Machine-learning estimates, not calculations

crystal & method & remark & result \\
\hline
Pm-3n Nb3Sn(110) on P63/mmc Co(10-11) & ML-predicted r²SCAN+rVV10 & - & work of separation (WoS) 4.22 J/m^2 \\
Pm$\bar{3}$m Ni$_{3}$Si (100)/Pbam Pb$_{3}$O$_{4}$ (100) interface & ML-predicted r²SCAN+rVV10 & this method failed a lab check: work of separation & work of separation (WoS) 2.39 J/m^2 \\
interface between K (110) and rock salt-type TaN (001) & ML-predicted r²SCAN+rVV10 & this method has passed no lab check, and failed one on pairs that react & interfacial cleavage energy 0.68 J/m^2 \\
Pm-3m FeNi3(111) on P4mm PbTiO3(100) & ML-predicted r²SCAN+rVV10 & this method failed a lab check: work of separation & work of separation (WoS) 1.65 J/m^2 \\